Learned estimates of DFT results (not calculations):

With ML-r2SCAN, we obtain for Y2Sc4Al6Ga3Cu3 (P-4m2, tetragonal) a bare plasma frequency ωpl of 2.91 eV.

With ML-HSE06 with spin–orbit coupling, we obtain for the junction between InAlP (81.25% In) and InGaP (81.25% In) grown on AlAs0.45P0.55(110) (remark: this method failed a lab check) a valence band offset of In0.8125Al0.1875P with respect to In0.8125Ga0.1875P of -0.10 eV.

Calculations on AlInP2(100) [zincblende (110)] on top of ScS(100) with ML-r²SCAN+rVV10 (remark: this method failed a lab check) yield a work of separation per unit area of 1.02 J m⁻².

Calculations on In0.1875Ga0.8125P/GaP0.9375Sb0.0625 on GaP(001) with ML-HSE06 with spin–orbit coupling (remark: this method failed a lab check) yield a valence band offset of In0.1875Ga0.8125P with respect to GaP0.9375Sb0.0625 of -0.17 eV.

With ML-r²SCAN+rVV10, we obtain for NbTe2Br2 in bilayer form (remark: this method failed a lab check) a separation energy per unit area of 0.239 J m⁻².

Calculations on amorphous Sr46S28Ta26 oxynitride with 15% N with ML-r2SCAN (remark: a learned potential made the glass) yield a ΔEf of -2.69 eV per atom.

With ML-HSE06, we obtain for a neutral vacancy on the O sublattice (V_O) in Ga2Al4O9 (C2/m, monoclinic) (under oxygen-rich conditions) a formation enthalpy of 5.07 eV.

Calculations on 1L-MoS2 contacted by Ga(010) with ML-r²SCAN+rVV10 with HSE06 band edges (remark: this method failed a lab check) yield an electron Schottky barrier of 0.53 eV.

With ML-r2SCAN, we obtain for Ge4TeS3 (P-1) a K0 of 20.1 GPa.

With ML-r2SCAN, we obtain for a neutral vacancy on the Y sublattice (V_Y) in Y3Rh6Ga5 (Pmmn, orthorhombic) (under yttrium-rich conditions) a formation enthalpy of 3.71 eV.

With ML-HSE06, we obtain for Zn-site Mg (Mg_Zn) in ordered ZnTe0.75Se0.25 (P-43m, cubic) (remark: further charges may be stable) a (0/1-) CTL above the VBM of 2.39 eV.

With ML-r²SCAN and r²SCAN+rVV10, we obtain for Ba2Ca2GeAs4 (P21/c) an optical permittivity ε_opt of 8.8.

With ML-r²SCAN+rVV10, we obtain for NH4MgBr3(21-30) surface (P63, hexagonal) a VBM depth below vacuum of 6.80 eV.

With ML-r²SCAN+rVV10, we obtain for LiIn3P2S2 (P-4m2) an estimated band gap Eg of 1.41 eV.

Calculations on CrGeTe in bilayer form with ML-r²SCAN+rVV10 (remark: this method failed a lab check) yield a separation energy per unit area of 0.385 J m⁻².

Calculations on Ba6AlGa3Cu2Pd6 (Ibam, orthorhombic) with ML-r2SCAN yield a shear modulus of elasticity of 12.2 GPa.

Calculations on the junction between β-Ga2O3 and β-(In0.25Ga0.75)2O3 grown on β-Ga2O3(001) with an ML model of a dielectric-dependent hybrid with spin–orbit coupling (remark: this method failed a lab check) yield a valence band offset of β-Ga2O3 with respect to β-In0.5Ga1.5O3 of -0.12 eV.

Calculations on Co3AlSi3(1 1 0) surface (Ia-3d, cubic) with ML-r2SCAN yield a work function of 4.83 eV.

Calculations on GaSnTaO6 (P42nm) with ML-r2SCAN yield an optical permittivity ε_opt of 4.50.

With ML-r2SCAN, we obtain for Ti alloyed with Ni (T = 750 K) an intergranular segregation free energy of -0.63 eV.

Calculations on Li at an interstitial site (Li_i) in BeCdGe2As4 (I-4, tetragonal) with an ML model of the study of a defect (r²SCAN, against HSE06's band edges) (remark: further charges may be stable) yield a formation energy of the defect with the Fermi level at mid-gap, under growth conditions that favour it of 0.79 eV.

Calculations on the Fe3Pt/Si(100) interface with ML-r²SCAN with HSE06 band edges (remark: this method failed a lab check) yield an electron Schottky barrier of 0.57 eV.

Calculations on YW on top of a-Al2O3 with ML-r2SCAN (remark: a learned potential made the glass; this method failed a lab check) yield an effective work function (EWF) of 3.37 eV.

With ML-r²SCAN+rVV10, we obtain for germanium disulfide(1 0 2) surface (P21/c, monoclinic) a VBM depth below vacuum of 6.43 eV.

With ML-r2SCAN, we obtain for amorphous SiO2/HfO2 with a mixed-oxide dipole layer (50% W, 50% Tl) (remark: a learned potential made the glass; this method failed a lab check; the HfO2 is largely crystalline) a threshold voltage shift of -0.735 V.

Calculations on Pd8V33N30(0 0 1) surface (P-1, triclinic) with ML-RPBE yield a *CH3 adsorption energy ΔE from RPBE of 0.82 eV.

Calculations on DyGeScO6 (C2/c, monoclinic) with ML-HSE06 yield an optical permittivity ε_opt of 3.83.

With ML-HSE06, we obtain for Ca2NiO4 (P4122, tetragonal) an estimated band gap Eg of 2.74 eV.

With ML-r²SCAN+rVV10, we obtain for amorphous Ge27In27Te27S19 (remark: a learned potential made the glass) an energy of formation of -0.19 eV per atom.

Calculations on SnPtSe2 (P21/c, monoclinic) with ML-r²SCAN+rVV10 yield a shear modulus of elasticity of 23.1 GPa.

Calculations on crystalline Pt3ZrN4 on amorphous ZrO2 with 4.5 O/nm² between them with ML-r2SCAN (remark: a learned potential made the glass) yield an ideal work of separation with unrelaxed surfaces of 3.81 J m⁻².

With ML-r²SCAN+rVV10, we obtain for amorphous Fe95Ge5 oxide (remark: a learned potential made the glass) a Young's modulus of elasticity of 101 GPa.